Estimates, from a fitted model

# ML-estimated phonon thermal conductivity [W/(m K)]; ML-estimated heat conductivity [W/(m K)]; ML-estimated bulk modulus [gigapascals]; ML-estimated enthalpy of formation [eV/at.]; ML-estimated atomic volume [Å³]
Sr5In2Ga6 is 1.72 10.5 41 -0.48 27
CaCuSi is 4.29 28.5 67 -0.41 20
Ba₀.₉₂Fe₃.₆Ru₀.₄Sb₁₂.₀₄ is 1.72 1.62 90 -0.21 23
Nd₃N₅ is 4.61 3.81 130 -1.2 15.0
Nb₀.₈₅Ca₀.₁₅Co₀.₈₅Sb is 6.1 7.4 140 -0.47 18.1